Estimated by a model fitted to DFT

| formula | symmetry | system | method | remark | result |
|---|---|---|---|---|---|
| 4H-carborundum | - | complex of a Co interstitial defect and a Be substitutional on Si | surrogate HSE06 hybrid DFT | - | binding energy (positive if they attract) (Fermi level at the valence band's top) 2.27 eV |
| ferroelectric orthorhombic hafnium(IV) oxide | - | complex of a Mn interstitial defect and a Zr substitutional on Hf | ML-predicted HSE06 hybrid DFT | shallow levels aren't counted | transition level above valence band (-2/-3) 5.67 eV |
| diamond cubic elemental silicon | Fd-3m | complex of substitutional vanadium and substitutional C | surrogate HSE06 hybrid DFT | - | binding energy (positive if they attract) (C_Si(0) + vanadium_Si(+1) → C_Si–vanadium_Si(+1)) 0.07 eV |
| wurtzite zinc monoxide | - | complex of a Ti substitutional on Zn and an In substitutional on Zn | ML-HSE06 hybrid DFT | shallow levels aren't counted | transition level above valence band (+3/+2) 1.86 eV |
| bixbyite In2O3 | Ia-3 | Cu on In's site next to interstitial Be | ML-predicted HSE06 hybrid DFT | - | binding energy (positive if they attract) (between neutral defects) 4.73 eV |
| InGaZnO4 | P2/m | Ca on In's site next to Ca on In's site, an ordered alloy | ML-predicted HSE06 hybrid DFT | - | binding energy (positive if they attract) (Ca_In(-1) + Ca_In(0) → Ca_In–Ca_In(-1)) 0.21 eV |
| monoclinic zirconium(IV) oxide | P21/c | complex of a Te substitutional on O and a Sc substitutional on Zr | ML-estimated HSE06 hybrid DFT | - | binding energy (positive if they attract) (Sc_Zr(-1) + Te_O(+4) → Sc_Zr–Te_O(+3)) 1.67 eV |
| α-quartz SiO2 | P3221 | Be on Si's site next to Zn on Si's site | ML-predicted HSE06 hybrid DFT | - | binding energy (positive if they attract) (Be_Si(0) + Zn_Si(-1) → Be_Si–Zn_Si(-1)) 1.84 eV |
| 2H-WSe2 | P63/mmc | C on Se's site next to interstitial O | surrogate HSE06 hybrid DFT | - | binding energy (positive if they attract) (Fermi level at the valence band's top) 1.07 eV |
| rutile GeO2 | P42/mnm | Mn on Ge's site next to interstitial Ni | ML-HSE06 hybrid DFT | - | binding energy (positive if they attract) (Mn_Ge(-1) + Ni_i(0) → Mn_Ge–Ni_i(-1)) 0.68 eV |